Properties predicted by machine learning

With ML-r2SCAN, we obtain for the (01-12) surface of LuAlO3 (R-3c) an E_surf of 1.73 J/m2.

Calculations on the ordered Hf₀.₅Zr₀.₅CoAu₂ (010) surface (P2/c) with ML-r2SCAN yield an E_surf of 1.39 J/m2.

Calculations on the AgCd₂InSe₄ (102) surface (I4̄2m) with ML-r2SCAN yield an E_surf of 0.37 J/m2.

Calculations on the Sr₃In₂P₄ (111̄) surface (C2/c) with ML-r2SCAN+U yield an E_surf of 0.62 J/m2.

With ML-r2SCAN, we obtain for the (10-17) surface of Y2Cu3Ga (R-3m) an E_surf of 1.30 J/m2.

Calculations on the Ta₈Ir₂N₅ (011̄1) surface (P3̄m1) with ML-r2SCAN yield an E_surf of 2.25 J/m2.

With ML-r2SCAN, we obtain for the BaRuVO₆ (112̄2) surface (P312) an E_surf of 0.64 J/m2.

Calculations on the Nd₁₂Sn₅S₂₈ (012̄) surface (P1) with ML-r2SCAN+rVV10 yield an E_surf of 0.77 J/m2.

Calculations on the MgPd₂Te₆ (0001) surface (R3̄) with ML-r2SCAN yield an E_surf of 0.18 J/m2.

With ML-PBEsol, we obtain for the Cs₂Zr(PO₄)₂ (011̄2) surface (P3̄m1) an E_surf of 0.42 J/m2.

Calculations on the ordered CoGe₀.₅Si₂.₅ (010) surface (Imm2) with ML-r2SCAN yield an E_surf of 1.41 J/m2.

Calculations on the La₄N₃H₃ (133̄) surface (C2/m) with ML-r2SCAN yield an E_surf of 0.63 J/m2.